ML-r2SCAN gives triclinic Ba5Ca3Mn2Si5O20 (P-1, triclinic) a mean lattice thermal conductivity with one isotope of each element at 300 K by the Boltzmann equation in r2SCAN of 1.52 W/(m K).
ML-r2SCAN gives orthorhombic LiTlPbO4 (Imma, orthorhombic) (temperature: 300) a mean lattice thermal conductivity with one isotope of each element at 300 K by the Boltzmann equation in r2SCAN of 3.6 W/(m K).
ML-r2SCAN predicts that AlAsO4 (P3121) (at 300 K) has an isotopically pure lattice thermal conductivity of 4.5 W/(m K).
ML-r2SCAN gives orthorhombic CuSbOS (Pbcm, orthorhombic) a mean lattice thermal conductivity with one isotope of each element at 300 K by the Boltzmann equation in r2SCAN of 1.90 W/(m K).
ML-r2SCAN gives monoclinic Hg2Sb2PF (C2, monoclinic) (T = 300 K) an isotopically pure lattice thermal conductivity of 0.80 W/(m K).
ML-r2SCAN predicts that tetragonal BaSnSi3O9 (I4_1/amd, tetragonal) (T = 300 K) has an isotopically pure lattice thermal conductivity of 3.5 W/(m K).
ML-r2SCAN+rVV10 predicts that tetragonal ThGeC2N5 (P4/m, tetragonal) (T = 300 K) has an isotopically pure lattice thermal conductivity of 3.11 W/(m K).
ML-r2SCAN predicts that C4H4BrN2O3Rb (P21/c) has a mean lattice thermal conductivity with one isotope of each element at 300 K by the Boltzmann equation in r2SCAN of 0.83 W/(m K).
ML-r2SCAN predicts that orthorhombic BaCaSn (Pnma, orthorhombic) (temperature: 300) has a mean lattice thermal conductivity with one isotope of each element at 300 K by the Boltzmann equation in r2SCAN of 1.68 W/(m K).
ML-r2SCAN gives orthorhombic Cu3VSe2S2 (Cmm2, orthorhombic) (T = 300 K) an isotopically pure lattice thermal conductivity of 8.5 W/(m K).
ML-r2SCAN+D4 gives MgIn10Se8S8 (R-3m) (temperature: 300) a mean lattice thermal conductivity with one isotope of each element at 300 K by the Boltzmann equation in r2SCAN of 2.12 W/(m K).
ML-r2SCAN+rVV10 gives orthorhombic CaSiAs2S6 (C222, orthorhombic) (T = 300 K) an isotopically pure lattice thermal conductivity of 0.98 W/(m K).
ML-r2SCAN predicts that triclinic LiMgClF11 (P1, triclinic) (T = 300 K) has an isotopically pure lattice thermal conductivity of 1.18 W/(m K).
ML-r2SCAN gives rhombohedral Mg4TeS3 (R3m, rhombohedral) a mean lattice thermal conductivity with one isotope of each element at 300 K by the Boltzmann equation in r2SCAN of 12.0 W/(m K).
ML-r2SCAN gives Tc2O2F3 (I41/a) a mean lattice thermal conductivity with one isotope of each element at 300 K by the Boltzmann equation in r2SCAN of 8.9 W/(m K).
ML-r2SCAN predicts that orthorhombic C15H14O5S (Pmm2, orthorhombic) (T = 300 K) has an isotopically pure lattice thermal conductivity of 1.68 W/(m K).
ML-r2SCAN+rVV10 predicts that monoclinic KInSe2 (C2/m, monoclinic) (T = 300 K) has an isotopically pure lattice thermal conductivity of 1.41 W/(m K).
ML-r2SCAN+U gives cubic CaAs2O4 (Im-3m, cubic) (T = 300 K) an isotopically pure lattice thermal conductivity of 3.5 W/(m K).
ML-r2SCAN gives monoclinic Sr21Gd2O24 (P2/m, monoclinic) (T = 300 K) an isotopically pure lattice thermal conductivity of 5.2 W/(m K).
ML-r2SCAN+U+rVV10 gives orthorhombic FeO(OH) (iron oxyhydroxide) (Cmc2_1, orthorhombic) (T = 300 K) an isotopically pure lattice thermal conductivity of 17.3 W/(m K).
ML-r2SCAN predicts that tetragonal N2ReO5 (I4/m, tetragonal) has a mean lattice thermal conductivity with one isotope of each element at 300 K by the Boltzmann equation in r2SCAN of 2.02 W/(m K).
ML-r2SCAN predicts that monoclinic KBe2B3O7 (C2/c, monoclinic) has a mean lattice thermal conductivity with one isotope of each element at 300 K by the Boltzmann equation in r2SCAN of 3.4 W/(m K).
ML-r2SCAN predicts that Ag4Ge2Te3S3 (Cc) (temperature: 300) has a mean lattice thermal conductivity with one isotope of each element at 300 K by the Boltzmann equation in r2SCAN of 0.33 W/(m K).
ML-r2SCAN predicts that trigonal NaBaAsSe3 (P-3, trigonal) has a mean lattice thermal conductivity with one isotope of each element at 300 K by the Boltzmann equation in r2SCAN of 0.54 W/(m K).